Estimated by a model fitted to DFT

Task: estimate the ML-r²SCAN+rVV10 result for Pt2Ge3(100) (Pnma) on top of Mg(10-11) (P63/mmc).
Answer: work of separation 2.31 J/m²

Task: estimate the ML-r²SCAN+rVV10 result for F-43m CuBr(110) on I4/mmm Sr3Ti2O7(001).
Answer: work of separation 0.57 J/m²